Estimates for ideal, clean interfaces

tetragonal NiSi$_{3}$P$_{4}$ (100)/rock-salt KF (100) interface by surrogate r²SCAN+rVV10 => W$_{sep}$ 0.2 J/m2
tetragonal CuBSe$_{2}$ (103)/post-perovskite CaPtO$_{3}$ (001) interface by surrogate r²SCAN+rVV10 => W$_{sep}$ 1.1 J/m2
orthorhombic Mo$_{2}$C (101)/hexagonal Ti (0001) interface by surrogate r²SCAN+rVV10 => W$_{sep}$ 5.2 J/m2
TiSi$_{2}$ (001) [Fddd]/fcc Cu (111) interface by surrogate r²SCAN+rVV10 => W$_{sep}$ 3 J/m2
trigonal IrGe$_{4}$ (10$\bar{1}$0)/orthorhombic LaAsTe (001) interface by surrogate r²SCAN+rVV10 (remark: this method failed a lab check: work of separation) => W$_{sep}$ 1.2 J/m2
B-terminated W$_{2}$B (001) with a Rh (001) overlayer by surrogate r²SCAN+rVV10 (remark: this method has passed no lab check, and failed one on pairs that react) => W$_{sep}$ 5.4 J/m2
L12 ThRh$_{3}$ (110)/rock-salt KH (110) interface by surrogate r²SCAN+rVV10 (remark: this method failed a lab check: work of separation) => W$_{sep}$ 1.7 J/m2
Pm-3m HoTl(110) on P-3m1 CaZn2As2(10-11) by surrogate r²SCAN+rVV10 (remark: this method failed a lab check: work of separation) => W$_{sep}$ 1.2 J/m2
rhombohedral Bi$_{4}$Se$_{3}$ (0001)/MAX-phase Ti$_{2}$AlN (0001) interface by surrogate r²SCAN+rVV10 => W$_{sep}$ 3.3 J/m2
F-43m AlP(110) on Pnma SrSnO3(001) by surrogate r²SCAN+rVV10 => W$_{sep}$ 2.1 J/m2
P213 RhSi(110) on P4/nmm LaOF(100) by surrogate r²SCAN+rVV10 (remark: this method failed a lab check: work of separation) => W$_{sep}$ 1.1 J/m2
tetragonal Dy$_{2}$O$_{2}$Te (103)/cubic Rb$_{2}$Te (110) interface by surrogate r²SCAN+rVV10 => W$_{sep}$ 0.4 J/m2
Pm-3m TbHg(110) on Fm-3m Rh(111) by surrogate r²SCAN+rVV10 => W$_{sep}$ 3.7 J/m2
trigonal Ti$_{2}$O (10$\bar{1}$0)/zircon-type ZrSiO$_{4}$ (110) interface by surrogate r²SCAN+rVV10 (remark: this method failed a lab check: work of separation) => W$_{sep}$ 2.7 J/m2
hexagonal Na$_{3}$Sb (0001)/orthorhombic SrSi$_{6}$N$_{8}$ (010) interface by surrogate r²SCAN+rVV10 => W$_{sep}$ 0.7 J/m2
rhombohedral Ga$_{2}$O$_{3}$ (01$\bar{1}$2)/tetragonal CaMoO$_{4}$ (001) interface by surrogate r²SCAN+rVV10 => W$_{sep}$ 1.6 J/m2
YSi (010) with a Pb (111) overlayer by surrogate r²SCAN+rVV10 (remark: this method has passed no lab check, and failed one on pairs that react) => W$_{sep}$ 1.4 J/m2
Pm-3m SrHg(110) on P63/mmc Er(0001) by surrogate r²SCAN+rVV10 => W$_{sep}$ 1.7 J/m2
Pm-3m CoAl(111) on Pnma PdGe(011) by surrogate r²SCAN+rVV10 => W$_{sep}$ 3.6 J/m2
cubic CaSe (100)/orthorhombic SrN$_{6}$ (001) interface by surrogate r²SCAN+rVV10 => W$_{sep}$ 0.4 J/m2
orthorhombic Ag$_{3}$Sn (100)/MoSi2-type OsAl$_{2}$ (001) interface by surrogate r²SCAN+rVV10 (remark: this method failed a lab check: work of separation) => W$_{sep}$ 2.2 J/m2
tetragonal TiAlN$_{2}$ (001) [rock salt (100)]/CsCl-type LiTl (100) interface by surrogate r²SCAN+rVV10 => W$_{sep}$ 1.3 J/m2
B2 TbMg (100)/hexagonal NiSb (10$\bar{1}$0) interface by surrogate r²SCAN+rVV10 => W$_{sep}$ 2.8 J/m2
Si-terminated La$_{2}$SiO$_{5}$ (010) with an Al (111) overlayer by surrogate r²SCAN+rVV10 (remark: this method failed a lab check: a work of adhesion's change between two substrates) => W$_{sep}$ 1 J/m2
Pn-3m SiC2N4(111) on F-43m CdTe(111)B by surrogate r²SCAN+rVV10 => W$_{sep}$ 0.9 J/m2
YOF (0001) with a Ni (001) overlayer by surrogate r²SCAN+rVV10 (remark: this method failed a lab check: a work of adhesion's change between two substrates) => W$_{sep}$ 0.7 J/m2
tetragonal CuAl$_{2}$ (101)/hexagonal LiO (10$\bar{1}$0) interface by surrogate r²SCAN+rVV10 (remark: this method failed a lab check: work of separation) => W$_{sep}$ 4.6 J/m2
rutile IrO$_{2}$ (101)/cubic LaRu$_{2}$ (111) interface by surrogate r²SCAN+rVV10 => W$_{sep}$ 3.5 J/m2
tetragonal Ta$_{2}$Se (001)/pyrochlore Bi$_{2}$Ru$_{2}$O$_{7}$ (100) interface by surrogate r²SCAN+rVV10 => W$_{sep}$ 0.6 J/m2
D0a TaNi$_{3}$ (001)/tetragonal MoSi$_{2}$ (101) interface by surrogate r²SCAN+rVV10 => W$_{sep}$ 4.5 J/m2
ZrSi2-type HfGe$_{2}$ (010)/hexagonal Pt$_{2}$B (0001) interface by surrogate r²SCAN+rVV10 => W$_{sep}$ 3.8 J/m2
hexagonal Cd (0001)/cubic ScS (100) interface by surrogate r²SCAN+rVV10 => W$_{sep}$ 0.8 J/m2